Estimates from a network trained on simulations for materials that may not exist

We ran ML-DFT (r2SCAN) on Ir15Mn (#115) and found that its direction-averaged coefficient of linear thermal expansion (CLTE) at room temperature is 6.4 ×10⁻⁶ K⁻¹.

We ran ML-DFT (r2SCAN) on YRuIrCu2 (I-4m2) and found that its predicted band gap is 0.00 eV.

We ran ML-DFT (r2SCAN) on Nb2Ti (#164) and found that its ħω_p (r²SCAN) is 5.05 eV.

We ran ML-r2SCAN+rVV10 on BaCuSiSe4 (P21/m) (remark: without LO-TO splitting) and found that its highest phonon wavenumber at q = 0 (without LO–TO splitting) is 452 1/cm.

When Ga4In4PAs7 (#2) is calculated with ML-r2SCAN+rVV10, the predicted band gap is 0.54 eV.

We ran ML-DFT (r2SCAN) on the (110) surface of TaBaO3 (#221) and found that its vacuum work function is 2.95 eV.

We ran ML-DFT (r2SCAN) on In5RhNd (#123) and found that its resistivity ρ at 300 K is 13.3 μΩ-cm.

When the (101) surface of TiTaSi (#62) is calculated with ML-DFT (r2SCAN), the surface energy γ is 2.57 J/m².

We ran ML-hybrid DFT (HSE06) on Y10Sb3P5Se15 (#12) and found that its predicted band gap is 1.05 eV.

When the (100) surface of Pt3GaTa3Y (#115) is calculated with ML-DFT (r2SCAN), the vacuum work function is 4.15 eV.

We ran ML-hybrid DFT (HSE06) on LaAgUS4 (Imma) and found that its predicted band gap is 2.14 eV.

When U4Y8Li3Na9Se24 (#8) is calculated with ML-hybrid DFT (HSE06), the high-frequency dielectric constant is 5.90.

When the (111) surface of NaYP2S6 (P-1) is calculated with ML-DFT (r2SCAN), the IP is 6.20 eV.

We ran ML-r2SCAN+rVV10 on melt-quenched amorphous Al26.8Hf8.7Zr2.3O62.2 (remark: a learned potential made the glass) and found that its density (d) is 5.16 g/cm³.

When TiCr2 on ZnO(10-10) is calculated with ML-r2SCAN with HSE06 band edges (remark: this method failed a lab check), the n-type barrier height is -0.13 eV.

We ran an ML model of a dielectric-dependent hybrid with spin–orbit coupling on the LaInO3/KNbO3 heterojunction, pseudomorphic on NdScO3(001) (remark: this method failed a lab check) and found that its barrier height for electrons going from LaInO3 to KNbO3 is -2.12 eV.

When Rh4Ni5Co (#12) is calculated with ML-DFT (r2SCAN), the bulk modulus B_0 is 225 GPa.

When Ga2V3Zr7N8O (#82) is calculated with ML-r2SCAN+rVV10, quasi-harmonic to first order, the α_V/3 at room temperature (r2SCAN) is 6.9 ×10⁻⁶ K⁻¹.

When Ga2TeS2 (#160) is calculated with ML-hybrid DFT (HSE06), the high-frequency dielectric constant is 6.71.

We ran ML-DFT (LDA) on the (102) surface of Ni7Si8 (#10) and found that its vacuum work function is 4.89 eV.

When SnCr3Ca2Sr3N9O4 (#2) is calculated with ML-r2SCAN+U, the bulk modulus B_0 is 90 GPa.

We ran ML-HSE06 on a learned potential's paths on O vacancy diffusion in GaLu15O16Se8 (#8) (ion charge: -2, path: the easiest) and found that its barrier height for migration is 0.98 eV.

When Sc2Zn2Ga2CuPt (P-4m2) is calculated with ML-DFT (r2SCAN), the bulk modulus B_0 is 115 GPa.

We ran ML-DFT (r2SCAN) on Pt7Ge2Sb (#139) and found that its shear elastic modulus is 51 GPa.

We ran ML-r2SCAN+rVV10 with HSE06 band edges on a film of Pm-3m ScF3 (110) on R-3m NaHoS2 (0001) (remark: 4f levels left out) and found that its barrier height for holes going from ScF3 to NaHoS2 is -6.52 eV.

When La4In2O (I4/mmm) is calculated with ML-DFT-PBEsol, the bulk modulus B_0 is 56 GPa.

When I4/mcm W5Si3 (110) on P-3m1 BaMg2P2 (0001) is calculated with ML-r2SCAN+rVV10 (remark: this method failed a lab check), the ideal work of separation (W_sep) is 1.91 J/m².

We ran ML-r2SCAN+rVV10 on HfHgCl6 (#148) and found that its electron effective mass is 0.86 m0.

We ran ML-DFT (r2SCAN) on La2O3 (#206) (at 300 K) and found that its isotopically pure lattice thermal conductivity is 6.6 W/(m K).

We ran ML-DFT (r2SCAN) on the (111) surface of TaCuCl6 (#225) (from the bulk band edges) and found that its IP is 6.02 eV.

When Bi3Ba6Sb (#14) is calculated with ML-r2SCAN+rVV10, the formation enthalpy is -1.14 eV atom⁻¹.

When BeZnS2 (#92) is calculated with ML-rev-vdW-DF2, the formation enthalpy is -0.94 eV atom⁻¹.